formula, space group, functional, distance to the next valence band of its spin [eV]
K2Mn(NH2)4, P-4m2, ML-r2SCAN meta-GGA, 0.050
BrIrO3Zr, C2/m, ML-r2SCAN meta-GGA, 0.055
O14Si4V2Zn3, C2/c, ML-r2SCAN+U, 0.006
Br5MoORb2, I4mm, ML-r2SCAN+U+rVV10, 0.074